Estimates for ideal, clean interfaces

| Formula | Method | Remark | Work of separation [J/m2] |
|---|---|---|---|
| film of BaF2(110) on HfSiO4(100) | ML-estimated r2SCAN+rVV10 | - | 1.1 |
| film of MnAs(10-10) on SrS(100) | ML-estimated r2SCAN+rVV10 | this method failed a lab check: work of separation | 0.44 |
| La(001) in contact with C49-structured HfSi2(101) | ML-estimated r2SCAN+rVV10 | this method has passed no lab check, and failed one on pairs that react | 2.51 |
| film of LuMg(110) on K2S(111) | ML-estimated r2SCAN+rVV10 | this method failed a lab check: work of separation | 0.43 |
| film of Nb2Se3(10-1) on ScNi2(100) | ML-estimated r2SCAN+rVV10 | - | 1.88 |
| film of YPd3(100) on Cs(100) | ML-estimated r2SCAN+rVV10 | - | 1.4 |
| film of Ir3Si(110) on BaO2(001) | ML-estimated r2SCAN+rVV10 | this method failed a lab check: work of separation | 2.31 |
| Pm-3m MgPd(110) on P6/mmm YB2(10-11) | ML-estimated r2SCAN+rVV10 | - | 2.19 |
| film of CdSnAs2(110) on Te(10-10) | ML-estimated r2SCAN+rVV10 | - | 0.54 |
| film of HfH2(112) on hexagonal Co(10-11) | ML-estimated r2SCAN+rVV10 | - | 3.34 |
| film of Cs(110) on AlTi4N3(0001) | ML-estimated r2SCAN+rVV10 | - | 0.91 |
| film of V2GaC(0001) on Ti9Se2(010) | ML-estimated r2SCAN+rVV10 | - | 3.65 |
| film of AgLaOS(001) on Co3O4(100) | ML-estimated r2SCAN+rVV10 | - | 2.17 |
| film of TaC(100) on PdTe(10-11) | ML-estimated r2SCAN+rVV10 | - | 1.47 |
| film of Pb(100) on MoGe2(100) | ML-estimated r2SCAN+rVV10 | - | 1.58 |
| film of PtCoO2(11-20) on hexagonal Co(10-10) | ML-estimated r2SCAN+rVV10 | - | 2.89 |